Learned estimates of DFT results for possibly hypothetical materials (not first-principles results)

formula	symmetry	theory	ρ0λ product [×10⁻¹⁶ Ω m²]
Re3Si7	Cmcm, orthorhombic	ML-r2SCAN	45.8
Nb2OsAl3	P63/mmc, hexagonal	ML-r2SCAN	16.7
Ce2Ti3Ni5IrC4	R-3m, rhombohedral	ML-r2SCAN	26.6
Pt5Te2	Cmcm, orthorhombic	ML-r2SCAN	18.1
Ba8Co5	Amm2	ML-r2SCAN	77
SrRu3Si7	R-3c, rhombohedral	ML-r2SCAN	32.7
BaCa2Ag3	P4/mmm, tetragonal	ML-r2SCAN	13.6
Zn2Ag9Sn	P4/mmm, tetragonal	ML-r2SCAN	11.6
Zn3Cu7Pt5Au	P4/mmm, tetragonal	ML-r2SCAN	12.4
BaMn2Ir	Pnma, orthorhombic	ML-r2SCAN	40.4
MgPt7Sb2	I4/mmm, tetragonal	ML-r2SCAN	14.3
TaZnAl	P63/mmc, hexagonal	ML-r2SCAN	30.4
La4RhSnNb4	C2/m	ML-r2SCAN	22.4
Sc6SnP2Se3	I-4m2, tetragonal	ML-r2SCAN	22.6
Ca4Al3Ga2	C2/m, monoclinic	ML-r2SCAN	27.8
Ce2In2CoIrRh2	F-43m, cubic	ML-r2SCAN	28.9